{"compound": "Fe(110)/FeSi-type RhSi(001)", "method": "ML-r2SCAN+rVV10", "remark": "this method failed a lab check", "work of separation [J/m²]": 3.88}